Output of a DFT surrogate for possibly hypothetical materials (not first-principles results):

ML-r²SCAN run on Au3Re on amorphous HfO2 (remark: a learned potential made the glass) finished: ideal work of separation with unrelaxed surfaces = 0.71 J m⁻²
ML-r²SCAN run on Zr3Ti/a-Al2O3 interface (remark: a learned potential made the glass) finished: ideal work of separation with unrelaxed surfaces = 3.87 J m⁻²
ML-r²SCAN run on Sc3Mg/a-HfO2 interface, interfacial oxygen 7 nm⁻² (remark: a learned potential made the glass) finished: ideal work of separation with unrelaxed surfaces = 3.46 J m⁻²
ML-r²SCAN run on Lu3Ta/a-Al2O3 interface (remark: a learned potential made the glass) finished: ideal work of separation with unrelaxed surfaces = 4.14 J m⁻²
ML-r²SCAN run on MoRe on amorphous HfO2 with 7 O/nm² between them (remark: a learned potential made the glass) finished: ideal work of separation with unrelaxed surfaces = 2.89 J m⁻²
ML-r²SCAN run on PdZr/a-HfSiO4 interface, interfacial oxygen 4.5 nm⁻² (remark: a learned potential made the glass) finished: ideal work of separation with unrelaxed surfaces = 2.45 J m⁻²
ML-r²SCAN run on Mo3Ag/a-SiO2 interface (remark: a learned potential made the glass) finished: ideal work of separation with unrelaxed surfaces = 0.68 J m⁻²
ML-r²SCAN run on Tl3Nb/a-ZrO2 interface (remark: a learned potential made the glass) finished: ideal work of separation with unrelaxed surfaces = 0.45 J m⁻²
ML-r²SCAN run on Tc3Si/a-HfO2 interface (remark: a learned potential made the glass) finished: ideal work of separation with unrelaxed surfaces = 2.06 J m⁻²
ML-r²SCAN run on MnSb/a-Al2O3 interface (remark: a learned potential made the glass) finished: ideal work of separation with unrelaxed surfaces = 0.16 J m⁻²
ML-r²SCAN run on crystalline BePd on amorphous HfO2 (remark: a learned potential made the glass) finished: ideal work of separation with unrelaxed surfaces = 2.38 J m⁻²
ML-r²SCAN run on Ti3Co/a-ZrO2 interface (remark: a learned potential made the glass) finished: ideal work of separation with unrelaxed surfaces = 4.21 J m⁻²
ML-r²SCAN run on Al3Fe/a-SiO2 interface (remark: a learned potential made the glass) finished: ideal work of separation with unrelaxed surfaces = 0.64 J m⁻²
ML-r²SCAN run on largely disordered Tl/a-HfO2 interface, interfacial oxygen 2 nm⁻² (remark: a learned potential made the glass) finished: ideal work of separation with unrelaxed surfaces = 1.64 J m⁻²
ML-r²SCAN run on PdHf/a-HfSiO4 interface (remark: a learned potential made the glass) finished: ideal work of separation with unrelaxed surfaces = 2.22 J m⁻²
ML-r²SCAN run on crystalline Mo3Pd on amorphous ZrO2 (remark: a learned potential made the glass) finished: ideal work of separation with unrelaxed surfaces = 2.66 J m⁻²